Estimates, from a fitted model

# ML-estimated formation enthalpy [eV per atom]; ML-estimated mean atomic volume [Å³]; ML-estimated bulk modulus [GPa]; ML-estimated thermal conductivity [W/m·K]; ML-estimated highest phonon frequency [cm⁻¹]
NdSb₆P₆ | -0.25 24.3 52 2.81 340
Mg5Ge3 | -0.32 21.4 54 4.63 270
SrH₂Se₂ | -0.96 22.4 20.1 2.80 2700
Sn₃P₄ | -0.15 22.5 47.1 5.1 340
SrZrF₆ | -4.09 16.00 40.7 2.17 610
Na1.7In0.96Sn0.3O4 | -1.60 13.00 76 2.04 710
H₈N₂S | -0.27 9.93 9.4 2.34 3300
Mn₂Al₄P₂Se₁₃ | -0.72 24.9 33.2 1.62 480
Ba₂Zn₁₇ | -0.20 17.83 65 24.9 230
CoCl₃ | -0.87 21.5 23.1 1.89 380
AlTlS | -0.58 24.4 33.1 11.2 420
Ce₀.₆₂La₀.₃₈O₁.₉₁₅ | -3.79 14.16 171 7.2 520
Li4As2O7 | -2.05 11.40 52 3.59 940
Cr2Co2CuO6 | -1.75 10.03 163 4.87 660
Co₃Au₂ | 0.09 13.58 165 41.0 240
GdCd₃ | -0.32 23.5 59 24.6 150
Cr₆AgSe₂ | -0.17 15.08 99 2.85 300
K₆Mg₃Sb₂P₂ | -0.64 32.5 21.8 1.49 330
RbEr₂Br₇ | -2.15 34.4 14.8 0.64 210
BClO (P2₁/c, monoclinic) | -1.89 18.59 10.1 4.92 1600
GdEu | -0.06 41.2 17.1 5.00 98
Cs₂Ho₃Sb₂Cl₃O₇ | -2.65 21.6 37.4 1.03 730
W₀.₃₅Re₀.₆₅ | 0.02 15.01 361 25.2 190
TbH₂I | -1.00 18.51 38.5 2.85 1200
Cs₂WO₄ | -2.35 23.1 22.3 1.13 910
Cu₂CoSrSe₄ | -0.73 21.4 51 1.14 260
Cs₃MnH₅ (P4/mbm, tetragonal) | -0.29 23.9 11.6 1.47 1100
MgIn2Pd | -0.49 19.63 77 46.9 230
LiMgF₃ | -3.63 9.81 85 6.8 540
Bi₂S₆O₂₁ | -1.36 13.32 33.2 1.47 1300
NaNb₃ | 0.17 19.12 108 23.1 270
GeMn₂Se₇Co₃ | -0.52 20.5 53 1.94 290